Approximate values from a learned model for materials that may not exist.

We ran ML-DFT-HSE06 on C₁₀F₁₂IN₃O₆S [P2₁/m] and found that its predicted direct band gap is 3.1 eV.
We ran ML-DFT-HSE06 on In2OF4 [P21/m] and found that its predicted direct band gap is 3.9 eV.
We ran ML-DFT-HSE06 on Ra₂ScTaO₆ [Fm-3m] and found that its predicted direct band gap is 4.7 eV.
We ran ML-DFT-HSE06 on Ag₆Re₂O₈TeSe [P2₁] and found that its predicted direct band gap is 2.1 eV.